Sr2CaZn3Sn4 (P-4m2, tetragonal); ML-r²SCAN; shear modulus μ 25.4 GPa
CuCaNi9 (C2/m, monoclinic); ML-r²SCAN; shear modulus μ 76 GPa
Fe3SnGaSi2 (Pmma); ML-r²SCAN; shear modulus μ 88 GPa
NbV2Al (F222, orthorhombic); ML-r²SCAN; shear modulus μ 66 GPa
Ag2TeO4 (Fddd); ML-r²SCAN; shear modulus μ 9.8 GPa
In3TiO2N2 (P4/mmm, tetragonal); ML-r²SCAN; shear modulus μ 59 GPa
Sr12Ge3P2S11 (Cm, monoclinic); ML-r2SCAN+rVV10; shear modulus μ 30.6 GPa
Sr2Zn2Si3 (Cmcm); ML-r²SCAN; shear modulus μ 44.4 GPa
Li4Nb4WTh4B27 (P31m, trigonal); ML-r²SCAN; shear modulus μ 183 GPa
ZrCoPtIn (F-43m); ML-r²SCAN; shear modulus μ 67 GPa
Ra4Si2Hg2GeSe12 (P312, trigonal); ML-r2SCAN+rVV10; shear modulus μ 16.2 GPa
SrRhSn4 (Cmcm, orthorhombic); ML-r2SCAN+rVV10; shear modulus μ 25.8 GPa
ordered Sr2Ga0.5Al0.5 (P4/mmm, tetragonal); ML-r²SCAN; shear modulus μ 14.8 GPa
Ta2Si (I4/mcm); ML-r2SCAN+rVV10; shear modulus μ 132 GPa
LaNiInSi (Cmcm, orthorhombic); ML-r²SCAN; shear modulus μ 49 GPa
Ni4AgIr20Au7 (R3m, rhombohedral); ML-r²SCAN; shear modulus μ 101 GPa